Learned estimates of DFT results for known or invented materials (not simulated directly).

Lu4Ni2O10Zr (#160) | ML-DFT (r2SCAN) | direction-averaged phonon thermal conductivity of the isotopically pure crystal at 300 K from the Boltzmann transport equation with r2SCAN 4.9 W/m·K
Ge2SbTe6Tl (#146), temperature: 300 | ML-r²SCAN+rVV10 | direction-averaged phonon thermal conductivity of the isotopically pure crystal at 300 K from the Boltzmann transport equation with r2SCAN 0.79 W/m·K
OSeSi (#2) | ML-r²SCAN+rVV10 | direction-averaged phonon thermal conductivity of the isotopically pure crystal at 300 K from the Boltzmann transport equation with r2SCAN 3.9 W/m·K
Cu8Hf2O12TaY (#74), evaluated at temperature T = 300 K | ML-DFT (r2SCAN) | isotopically pure lattice thermal conductivity 2.41 W/m·K
Sc3GaHg6Te9S3 (C2/m) | ML-DFT (r2SCAN) | direction-averaged phonon thermal conductivity of the isotopically pure crystal at 300 K from the Boltzmann transport equation with r2SCAN 0.46 W/m·K
Er3PrS6 (#71), evaluated at temperature T = 300 K | ML-DFT (r2SCAN) | isotopically pure lattice thermal conductivity 4.5 W/m·K
Na3WO3N (Pmn21), at 300 K | ML-DFT (r2SCAN) | isotopically pure lattice thermal conductivity 4.4 W/m·K
Ca5SnTe6 (#12), evaluated at temperature T = 300 K | ML-DFT (r2SCAN) | isotopically pure lattice thermal conductivity 3.7 W/m·K
ordered RbSn0.5Ge0.5 (#112), temperature: 300 | ML-DFT (r2SCAN) | direction-averaged phonon thermal conductivity of the isotopically pure crystal at 300 K from the Boltzmann transport equation with r2SCAN 0.279 W/m·K
BiRhTe (#198) | ML-DFT (r2SCAN) | direction-averaged phonon thermal conductivity of the isotopically pure crystal at 300 K from the Boltzmann transport equation with r2SCAN 10.7 W/m·K
AsGa4O16Sb3 (#7), temperature: 300 | ML-DFT (r2SCAN) | direction-averaged phonon thermal conductivity of the isotopically pure crystal at 300 K from the Boltzmann transport equation with r2SCAN 13.4 W/m·K
FeNb2PtSn2 (#122), evaluated at temperature T = 300 K | ML-DFT (r2SCAN) | isotopically pure lattice thermal conductivity 11.1 W/m·K
Aurivillius-phase calcium bismuth niobate, evaluated at temperature T = 300 K | ML-DFT (r2SCAN) | isotopically pure lattice thermal conductivity 1.40 W/m·K
CsLi6SbS6 (R-3m) | ML-DFT (r2SCAN) | direction-averaged phonon thermal conductivity of the isotopically pure crystal at 300 K from the Boltzmann transport equation with r2SCAN 3.11 W/m·K
Cs4Y3AsPtS4 (P4/mmm) | ML-DFT (r2SCAN) | direction-averaged phonon thermal conductivity of the isotopically pure crystal at 300 K from the Boltzmann transport equation with r2SCAN 1.51 W/m·K
Sr2Sc2Al14AgP17 (P21), temperature: 300 | ML-r²SCAN+rVV10 | direction-averaged phonon thermal conductivity of the isotopically pure crystal at 300 K from the Boltzmann transport equation with r2SCAN 3.4 W/m·K
La3CuSnSe7 (P63), at 300 K | ML-r²SCAN+rVV10 | isotopically pure lattice thermal conductivity 1.30 W/m·K
NiO7P2Zn (#2), evaluated at temperature T = 300 K | ML-r²SCAN+U | isotopically pure lattice thermal conductivity 3.7 W/m·K
Be5Te3Se2 (P-3m1), at 300 K | ML-DFT (r2SCAN) | isotopically pure lattice thermal conductivity 30.9 W/m·K
ordered WSe0.25S1.75 (#186), evaluated at temperature T = 300 K | ML-DFT (r2SCAN) | isotopically pure lattice thermal conductivity 77 W/m·K
ClMoO4Tb (#12) | ML-DFT (r2SCAN) | direction-averaged phonon thermal conductivity of the isotopically pure crystal at 300 K from the Boltzmann transport equation with r2SCAN 1.97 W/m·K
Lu3O7P (#14), temperature: 300 | ML-DFT (r2SCAN) | direction-averaged phonon thermal conductivity of the isotopically pure crystal at 300 K from the Boltzmann transport equation with r2SCAN 2.60 W/m·K
Ba5Th2Zr2B2O16 (Pbcn) | ML-DFT (r2SCAN) | direction-averaged phonon thermal conductivity of the isotopically pure crystal at 300 K from the Boltzmann transport equation with r2SCAN 1.51 W/m·K
bismuth metasilicate (#36) | ML-DFT (r2SCAN) | direction-averaged phonon thermal conductivity of the isotopically pure crystal at 300 K from the Boltzmann transport equation with r2SCAN 1.90 W/m·K